Machine-learning estimates for possibly hypothetical materials:

ML-r2SCAN+U predicts that NaMn5Tl2Cl12F4 (Cmmm) has a hole effective mass of 3.8 m₀.

ML-r2SCAN gives Bi<sub>3</sub>O<sub>4</sub>F (P2/c) a hole effective mass of 2.66 m₀.

ML-r2SCAN+rVV10 predicts that C<sub>28</sub>H<sub>34</sub>Sb<sub>4</sub> (P-1) has a hole effective mass of 2.67 m₀.

ML-r2SCAN+U predicts that AuW<sub>2</sub>Ga<sub>3</sub>Sm<sub>2</sub>O<sub>12</sub> (C2/m) has a hole effective mass of 3.7 m₀.

ML-r2SCAN predicts that Bi<sub>3</sub>AsPb<sub>2</sub>O<sub>11</sub> (P2<sub>1</sub>/m) has a hole effective mass of 3.05 m₀.

ML-r2SCAN+U gives LiCdFeI6 (C2/c) a hole effective mass of 1.67 m₀.

ML-r2SCAN gives ThZn<sub>4</sub>La<sub>2</sub>O<sub>4</sub>S<sub>5</sub> (P-4m2) a hole effective mass of 1.15 m₀.

ML-r2SCAN predicts that BiSr<sub>2</sub>O<sub>6</sub>Sb (Pnma) has a hole effective mass of 1.90 m₀.

ML-r2SCAN+U predicts that RuNiYBaO<sub>6</sub> (I-4) has a hole effective mass of 4.8 m₀.

ML-r2SCAN+U+rVV10 gives LiNiI3 (I4/mcm) a hole effective mass of 1.10 m₀.

ML-r2SCAN+U+rVV10 gives Cd<sub>2</sub>MgCaCl<sub>8</sub> (P4<sub>2</sub>/m) a hole effective mass of 4.3 m₀.

ML-r2SCAN gives palladium tetrafluoride (PdF<sub>4</sub>) (P2<sub>1</sub>2<sub>1</sub>2<sub>1</sub>) a hole effective mass of 8.8 m₀.

ML-r2SCAN gives NpAcSrN<sub>4</sub> (I4mm) a hole effective mass of 1.33 m₀.

ML-r2SCAN predicts that BiSn<sub>2</sub>Tl<sub>3</sub>Rb<sub>4</sub>O<sub>12</sub> (P-1) has a hole effective mass of 2.87 m₀.

ML-r2SCAN predicts that TiGaCuSe<sub>3</sub> (Cmcm) has a hole effective mass of 0.47 m₀.

ML-r2SCAN gives MnMgSe<sub>2</sub> (P4/mmm) a hole effective mass of 0.61 m₀.

ML-r2SCAN+U gives CrMnF<sub>7</sub> (P-1) a hole effective mass of 8.6 m₀.

ML-r2SCAN+rVV10 gives GaTl<sub>2</sub>RbBr<sub>4</sub> (Pmn2<sub>1</sub>) a hole effective mass of 0.61 m₀.

ML-r2SCAN+rVV10 predicts that Cs<sub>9</sub>SiTe<sub>3</sub>H<sub>5</sub> (P1) has a hole effective mass of 7.3 m₀.

ML-r2SCAN gives NbInMg<sub>2</sub>O<sub>6</sub> (R3) a hole effective mass of 3.4 m₀.

ML-r2SCAN gives Cs2NaP3O9 (R3) a hole effective mass of 28.6 m₀.

ML-r2SCAN predicts that HfK<sub>2</sub>Si<sub>6</sub>O<sub>15</sub> (P2<sub>1</sub>) has a hole effective mass of 11.1 m₀.

ML-r2SCAN+U+rVV10 gives Li2VBr4 (Cmmm) a hole effective mass of 7.9 m₀.

ML-r2SCAN+U predicts that Li<sub>3</sub>FeP<sub>2</sub>O<sub>8</sub> (C2/c) has a hole effective mass of 5.2 m₀.

ML-r2SCAN+rVV10 gives AlGaSe<sub>3</sub> (P2<sub>1</sub>/m) a hole effective mass of 0.97 m₀.

ML-r2SCAN+U predicts that CoZnRb<sub>2</sub>F<sub>6</sub> (Fm-3m) has a hole effective mass of 12.6 m₀.

ML-r2SCAN predicts that W<sub>6</sub>AlK<sub>5</sub>O<sub>22</sub> (C2) has a hole effective mass of 15.0 m₀.

ML-r2SCAN+rVV10 gives In<sub>3</sub>KCl<sub>6</sub> (P2<sub>1</sub>/c) a hole effective mass of 3.7 m₀.

ML-r2SCAN gives TaK<sub>5</sub>O<sub>5</sub> (C2) a hole effective mass of 15.1 m₀.

ML-r2SCAN gives KBaPtInTe4 (P-1) a hole effective mass of 1.10 m₀.

ML-r2SCAN+rVV10 gives Ag<sub>2</sub>Rb<sub>3</sub>LiAs<sub>2</sub> (Pm) a hole effective mass of 2.53 m₀.

ML-r2SCAN+rVV10 gives Cd<sub>2</sub>Na<sub>3</sub>Se<sub>4</sub> (Pnma) a hole effective mass of 1.65 m₀.